Compound & Space group & Method & Result \\
\hline
hexagonal Hf$_2$AlN & P6$_3$/mmc & ML-r2SCAN & F$_{vib}$ including zero-point energy at 600 K -98 meV per atom \\
tetragonal Ag$_3$Y$_3$SiSe$_8$ & P$\bar{4}$ & ML-r2SCAN+rVV10 and r2SCAN & Fröhlich coupling constant α for electrons 1.19 \\